crystal & symmetry & system & method & remark & result \\
\hline
YSe/Si (100) & - & - & ML-r2SCAN & - & specific interface energy γ_i 0.51 J/m^2 \\
amorphous niobium-antimony-tellurium (51 at.% Nb, 25 at.% Sb and 24 at.% Te) & - & - & ML-r2SCAN+rVV10 & a learned potential made the glass & density 7.02 g/cm3 \\
Mg (101̄0)/single-layer ZrSe₂ & - & - & ML-r2SCAN+rVV10 with HSE06 band edges & this method failed a lab check & Schottky barrier to the conduction band 0.21 eV \\
Mo₂O₃F & Cmcm, No. 63 & (1 1 0) face & ML-r2SCAN+U+rVV10 & - & surface energy per unit area 1.28 J/m^2 \\
NaSbF5 & P1 & (011) surface & ML-r2SCAN+rVV10 & - & surface energy per unit area 0.26 J/m^2 \\
Ga₀.₄₃₇₅Al₀.₅₆₂₅As/GaAs interface, (001) orientation, at the in-plane lattice constant of Si₀.₂₅Ge₀.₇₅ & - & - & ML-HSE06 + SOC & this method failed a lab check & CBO (second layer − the first layer) -0.27 eV \\
laurionite-type strontium hydroxide iodide & - & - & ML-r2SCAN and r2SCAN+rVV10 & - & ε_inf 3.31 \\
Y₃InAu₅ & Pmmn, No. 59 & - & ML-r2SCAN & - & B_0 97 GPa \\